- film of Rh (110) on TiN (100): ML-r2SCAN+rVV10 (remark: this method failed a lab check) work of separation 3.09 J/m²
- film of Lu<sub>2</sub>Si<sub>2</sub>O<sub>7</sub> (110) on InGaP<sub>2</sub> (112) [zincblende (110)]: ML-r2SCAN+rVV10 (remark: this method failed a lab check) work of separation 0.63 J/m²
- film of AlP (110) on ilmenite-type CaSnO<sub>3</sub> (01-12): ML-r2SCAN+rVV10 (remark: this method failed a lab check) work of separation 1.49 J/m²
- film of K (110) on BeO (11-20): ML-r2SCAN+rVV10 (remark: this method failed a lab check) work of separation 0.25 J/m²
- Pmc21 AlInN2(010) [wurtzite (10-10)] on P43212 SiO2(100): ML-r2SCAN+rVV10 (remark: this method failed a lab check) work of separation 2.61 J/m²
- film of HfSi (110) on Al<sub>2</sub>TiO<sub>5</sub> (010): ML-r2SCAN+rVV10 (remark: this method failed a lab check) work of separation 1.40 J/m²
- film of hexagonal GaN (10-10) on MoSe<sub>2</sub> (0001): ML-r2SCAN+rVV10 (remark: this method failed a lab check) work of separation 0.47 J/m²
- film of PtSn<sub>2</sub> (111) on HfSi<sub>2</sub> (001): ML-r2SCAN+rVV10 (remark: this method failed a lab check) work of separation 1.45 J/m²